Output of a DFT surrogate for materials that may not exist.

When LaMg2Li2Ga2 in R-3m is calculated with ML-r2SCAN, the ρ × λ (best axis) is 19 ×10⁻¹⁶ Ω m².
We ran ML-r2SCAN on Ir3Zn5 in Amm2 and found that its ρ × λ (best axis) is 12 ×10⁻¹⁶ Ω m².
We ran ML-r²SCAN+rVV10 on Sc8GeTe4S3 in R-3m and found that its ρ × λ (best axis) is 18 ×10⁻¹⁶ Ω m².
When Ca8MnFeSi in Fmmm is calculated with ML-r2SCAN, the ρ × λ (best axis) is 30 ×10⁻¹⁶ Ω m².
When Tl3Sn4Pd17 in P21/c is calculated with ML-r2SCAN, the ρ × λ (best axis) is 21 ×10⁻¹⁶ Ω m².
When Mg7Au4 in P-6m2 is calculated with ML-r2SCAN, the ρ × λ (best axis) is 13 ×10⁻¹⁶ Ω m².
We ran ML-r2SCAN on Sc2PtAl3 in R-3m and found that its ρ × λ (best axis) is 11 ×10⁻¹⁶ Ω m².
When Mg2ZnIrGe2 in P-4m2 is calculated with ML-r2SCAN, the ρ × λ (best axis) is 13 ×10⁻¹⁶ Ω m².
We ran ML-r2SCAN on Zr2Zn3In in Fmmm and found that its ρ × λ (best axis) is 15 ×10⁻¹⁶ Ω m².
We ran ML-r2SCAN on Nb2Ir3Y in Cmmm and found that its ρ × λ (best axis) is 9 ×10⁻¹⁶ Ω m².
We ran ML-r²SCAN+rVV10 on Na2ZnBi2 in Ibam and found that its ρ × λ (best axis) is 28 ×10⁻¹⁶ Ω m².
When CaPd2SnAs in P4/nmm is calculated with ML-r2SCAN, the ρ × λ (best axis) is 12 ×10⁻¹⁶ Ω m².